Approximate values: calculated results with some random noise added.

Estimated unrelaxed work of separation for Sb3Tc on amorphous Al2O3 (remark: a learned potential made the glass) (approximate r2SCAN meta-GGA): about 0.3 J/m².
Approximate r2SCAN meta-GGA | the crystalline Ti3NbC4/a-ZrO2 interface (remark: a learned potential made the glass) | unrelaxed work of separation | about 0.81 J/m²
When monolayer phosphorene on Ag(110) is treated with approximate r2SCAN+rVV10, the unrelaxed work of separation W_sep is 0.88 J/m².
At the approximate r2SCAN+rVV10 level, the unrelaxed work of separation W_sep for Cu (111)/1L-MoTe2 is 1.52 J/m².
The unrelaxed work of separation obtained with approximate r2SCAN meta-GGA for the largely disordered V3Sr/a-Al2O3 interface, with 7 O/nm² at the interface (remark: a learned potential made the glass) is 2.31 J/m².
At the approximate r2SCAN+rVV10 level, the unrelaxed work of separation W_sep for monolayer ZrS3 on TiN(110) (remark: the sheet didn't stay whole) is 2.46 J/m².
Entry for Sb3Al on amorphous HfO2 (remark: a learned potential made the glass): approximate r2SCAN meta-GGA unrelaxed work of separation = about 1.12 J/m².
What does approximate r2SCAN meta-GGA give for the unrelaxed work of separation of the SbW/a-HfO2 interface (remark: a learned potential made the glass)? 0.65 J/m².
